Estimates from a network trained on simulations for real and hypothetical materials (not calculations).

We ran ML-r2SCAN meta-GGA on SrCu4Au (space group F-43m, cubic) and found that its bulk elastic modulus is 97 GPa.